Crystal, Functional, VBO (film − the substrate) [eV]
Pnma ScAlO3 (001)/I-42d CuGaS2 (110) heterostructure, ML-r2SCAN+rVV10 with HSE06 band edges, -2.5
P4/nmm LaOCl(001) on Fm-3m CrN(100), ML-r2SCAN+rVV10 with HSE06 band edges, -3.6
P-3m1 CaMg2Bi2 (0001)/F-43m TiPtGe (110) heterostructure, ML-r2SCAN+rVV10 with HSE06 band edges, 0.4
P4mm BaTiO3 (100)/P4/ncc Sr3SiO5 (110) heterostructure, ML-r2SCAN+rVV10 with HSE06 band edges, -0.6
P63mc GaN (11-20)/Pnma SnS (100) heterostructure, ML-r2SCAN+rVV10 with HSE06 band edges, -1.4
Fddd Ag2SeO4(111) on I41/a SrY2O4(100), ML-r2SCAN+rVV10 with HSE06 band edges, -0.1
Fm-3m K2Se (111)/F-43m AgI (110) heterostructure, ML-r2SCAN+rVV10 with HSE06 band edges, 0.7
Fm-3m SrCl2(111) on Fm-3m SrS(100), ML-r2SCAN+rVV10 with HSE06 band edges, -2.2